Rough figures, taken from calculations and perturbed at random

According to approximate HSE, Si on C's site next to vanadium (V, which isn't a vacancy) on Si's site in 4H-SiC (P63mc) has a binding energy for E$_F$ at the CBM (positive if bound) of 0.58 eV.